{"formula": "amorphous Ge31Si26Ti23Ta20 oxide", "xc": "ML-r2SCAN+rVV10", "remark": "a learned potential made the glass", "formation energy [eV/atom]": -2.65}